crystal & method & remark & Young modulus [GPa] \\
\hline
amorphous Hf-Sc-Si-O-N (cation ratio Hf:Sc:Si = 51:33:16, N/(N+O) = 0.5) & ML-r²SCAN+rVV10 & a learned potential made the glass & 154 \\
amorphous Co–Al–Cr (78 at.% Co, 14 at.% Al and 8 at.% Cr) & ML-DFT (r2SCAN) & a learned potential made the glass; the modulus is about 15% above a fully relaxed glass's & 152 \\